* SrLi₄LaB₃N₃ (Immm): ML-DFT-r2SCAN bulk modulus B0 79 GPa
* W-Ni-Ir compound W₂NiIr (P4/nmm): ML-DFT-r2SCAN predicted bandgap energy 0.00 eV